# Properties predicted by machine learning for known or invented materials

ML-DFT-r2SCAN run on glassy Zr0.41Ga0.25Al0.22In0.12O1.705 (remark: a learned potential made the glass) finished: static relative permittivity ε_r = 16.1
ML-r2SCAN+rVV10 run on amorphous Hf82Al18 oxynitride with 18% N (remark: a learned potential made the glass) finished: energy of formation = -3.26 eV/atom
ML-DFT-r2SCAN run on Li2Te3As2O15(102) surface (No. 14), from the bulk band edges finished: ionization potential (IP) = 7.95 eV
ML-r2SCAN with HSE06 band edges run on CdSiAs2 (No. 122), cadmium antisite on the silicon site (remark: further charges may be stable) finished: trap level E_t − E_v (+/0) = 0.07 eV
ML-r2SCAN+rVV10 with HSE06 band edges run on RuAl(110)–single-layer WSi2N4 interface (remark: this method failed a lab check) finished: barrier height Φ_Bn = 1.25 eV
ML-r2SCAN+rVV10 with HSE06 band edges run on Os(0001)–single-layer phosphorene interface (remark: this method failed a lab check) finished: barrier height Φ_Bn = 0.45 eV
ML-DFT-r2SCAN run on glassy La0.51Al0.24Ge0.14Ti0.11O1.625 (remark: a learned potential made the glass) finished: ΔE_f = -3.29 eV/atom
an ML model of a dielectric-dependent hybrid + spin-orbit coupling run on KNbO3/Ba0.5Ca0.5Sn0.75Ti0.25O3 heterojunction, coherently strained to (001)-oriented Sr0.5Pb0.5TiO3 (remark: this method failed a lab check) finished: hole barrier from KNbO3 into Ba0.5Ca0.5Sn0.75Ti0.25O3 = 0.42 eV
ML-DFT-r2SCAN run on CrAuAl2 (No. 65) finished: E_f = -0.28 eV/atom
ML-DFT-r2SCAN run on Mg2BaSe3(001) surface (No. 44) finished: surface energy = 0.52 J/m2
ML-DFT-r2SCAN run on MgSrO2(O2) (No. 8) finished: effective mass of holes = 2.80 m0
ML-DFT-r2SCAN run on BaCa2WO6 (No. 14) finished: E_f = -2.98 eV/atom
an ML model of a dielectric-dependent hybrid + spin-orbit coupling run on Sr0.5Pb0.5HfO3/SrHf0.25Ti0.75O3 on KTaO3(001) (remark: this method failed a lab check) finished: electron barrier from Sr0.5Pb0.5HfO3 into SrHf0.25Ti0.75O3 = -0.93 eV
ML-DFT-r2SCAN run on Rh3Au/amorphous Al2O3 stack (remark: a learned potential made the glass; this method failed a lab check) finished: effective gate work function φ_m,eff = 4.93 eV
ML-r2SCAN+rVV10 run on Cu2Ga(01-11) surface (No. 164) finished: E_vac − E_F = 4.75 eV
ML-r2SCAN+rVV10 with HSE06 band edges run on SrF2(110) (Fm-3m) covered by TiN(100) (Fm-3m) (remark: this method failed a lab check) finished: barrier height Φ_Bn = 1.83 eV
ML-r2SCAN+rVV10 run on Sr3Cu2SbP3 (No. 12) finished: plasma energy = 1.71 eV
ML-r2SCAN with HSE06 band edges run on CaGa2O4 (Pna21), Y on Ca's site (remark: further charges may be stable) finished: trap level E_t − E_v (+/0) = 4.85 eV
ML-DFT-r2SCAN run on MnPd3O8 (No. 10) finished: ε_s = 17.1
ML-DFT-r2SCAN run on TiMo3C4(11-20) surface (No. 166) finished: E_vac − E_F = 4.22 eV
ML-DFT-HSE06 run on CH7CuN9 (No. 15), nitrogen self-interstitial (remark: further charges may be stable) finished: trap level E_t − E_v (+/0) = 1.07 eV
ML-DFT-r2SCAN run on TaVOI2 (No. 131) finished: modulus of rigidity = 21.0 GPa
ML-r2SCAN+rVV10 with HSE06 band edges run on Mg2TeSe (I-42d), Br on Se's site, in the growth that favours it most (remark: further charges may be stable) finished: midgap formation energy = -0.06 eV
ML-r2SCAN+rVV10 run on Cs7KCe4Se24 (No. 2) finished: E_f = -1.23 eV/atom
ML-DFT-PBEsol run on Hf6Al13Zn4Co8 (No. 189) finished: E_f = -0.47 eV/atom
ML-r2SCAN with HSE06 band edges run on FeAl on 3C-SiC(110) (remark: this method failed a lab check) finished: barrier height Φ_Bn = 0.49 eV
ML-r2SCAN+rVV10 run on Ti2AlN(0001) (P63/mmc) grown on InSe(0001) (P63/mmc) (remark: this method failed a lab check) finished: ideal work of separation = 2.39 J/m2
ML-DFT-r2SCAN run on InAlSe2 (Pnma), (112) surface finished: ionization potential (IP) = 5.52 eV
ML-r2SCAN+rVV10 run on monolayer PtS2 on NiSi2(111) finished: unrelaxed work of separation W_sep = 0.73 J/m2
ML-r2SCAN with HSE06 band edges run on SrGaTaO5 (No. 15), substitutional lanthanum impurity at the strontium site (remark: further charges may be stable) finished: trap level E_t − E_v (+/0) = 4.87 eV
ML-r2SCAN+rVV10 run on Pd(001) on Mo-ended Mo2B(001) (CuAl2 structure) (remark: this method failed a lab check) finished: ideal work of separation = 5.30 J/m2
ML-DFT-HSE06 run on RbK2InAs2 (No. 72) finished: predicted energy band gap = 1.13 eV